Neural-network predictions

AgLuW2O8 (I-4) by ML-r²SCAN -> electron effective mass m* 1.81 m_0
InRbBF$_7$ (Pnma) by ML-r²SCAN -> electron effective mass m* 0.75 m_0
Ba6Al2Ge13N14O14 (C2) by ML-r²SCAN -> electron effective mass m* 0.38 m_0
Sn$_2$YNaF$_8$ (Pm) by ML-r2SCAN+rVV10 -> electron effective mass m* 0.94 m_0
Ba$_4$SiAs$_4$ (P4$_2$/nmc) by ML-r2SCAN+rVV10 -> electron effective mass m* 0.69 m_0
HfCsAsSe (P2$_1$/m) by ML-r²SCAN -> electron effective mass m* 0.44 m_0
C$_{16}$H$_{17}$N$_5$O$_2$ (Cc) by ML-r2SCAN+rVV10 -> electron effective mass m* 8.2 m_0
C$_{14}$H$_{12}$F$_2$N$_6$O$_2$S (P-1) by ML-r2SCAN+rVV10 -> electron effective mass m* 8.5 m_0